Estimates, from a fitted model

# ML-estimated highest phonon frequency [meV]; ML-estimated bulk modulus [GPa]; ML-estimated thermal conductivity [W/(m K)]; ML-estimated average volume per atom [Å³]; ML-estimated formation energy [eV/atom]
Sm4GeS8, 47.9, 70, 1.05, 22, -1.95
K3As5O14, 123, 63, 3.22, 14.1, -1.69
Cs0.98K0.02F, 18.6, 24.5, 0.79, 27, -2.87
F2, 137, 4.01, 2.33, 15.2, -0.22
Na19ZnSn3As11, 31.5, 28.2, 1.09, 25, -0.52
K3SbS3, 40.4, 17.5, 1.06, 30, -1.14
TeAs2, 26.8, 45.8, 1.76, 25, -0.06
P6_3/m La3MoCl3O6, 97.6, 88, 1.69, 16.2, -3.09
ZnGeO3, 88.7, 195, 7.2, 10.1, -1.94
I-42m K3NbS8, 60.5, 21.1, 1.13, 25, -0.98
Cu2InSbS6, 47.9, 43.4, 1.31, 21, -0.39
SrReH9, 258, 26.5, 2.23, 9.7, -0.22
HgC2Tl2, 81.7, 57, 11.1, 19.6, 0.77
Cu0.7Sn0.3, 27.2, 106, 81, 15.0, -0.04
MnCN2, 248, 87, 8.7, 11.9, -0.21
Hf0.0097Zr0.9296Ti0.0808As0.0073Si0.9709O4, 126, 219, 8.6, 10.9, -3.46
K1.82Na0.18MgC2O6, 177, 55, 2.34, 12.3, -2.16
Ba3YTa3O12, 107, 120, 1.29, 14.4, -3.39
SrTi2B2O8, 162, 93, 2.64, 11.3, -3.10
Ba0.4Sr0.6ZrO3, 95.2, 152, 3.64, 14.2, -3.68
Pm-3m Y0.99Er0.01B5.7, 161, 167, 42.0, 9.9, -0.46
P3O4, 149, 15.1, 4.87, 15.4, -1.97
BiSeCl, 28.2, 30.0, 0.98, 27, -0.67
K5Y3F14, 58.3, 39.2, 2.14, 16.2, -3.83